Within ML-r2SCAN+U, Cu3V2O8 (R-3m) is found to have a ΔE_f of -1.6 eV/atom.